an ML model of the study of adsorption in HSE06+D4 (starting from r2SCAN+rVV10's structures) gives a (1 1 -1)-oriented surface of monoclinic C9H14BrN (P21, #4) an E_ads(H) from HSE06+D4 of 0.9 eV.
ML-RPBE gives the (001) surface of YZr2Cu4Si4 (Immm) an O adsorption energy (RPBE) of -1.7 eV.
an ML model of the study of adsorption in HSE06 (starting from r2SCAN+rVV10's structures) predicts that a (01-12)-oriented surface of rhombohedral YCu3Sc2S6 (R3, #146) has an adsorption energy E_ads of CO calculated with the HSE06 hybrid functional of -0.6 eV.
an ML model of the study of adsorption in HSE06+D4 (starting from r2SCAN+rVV10's structures) gives a (10-11)-oriented surface of trigonal RbKAu2Te2 (P-3m1, #164) an E_ads(O) from HSE06+D4 of 1.9 eV.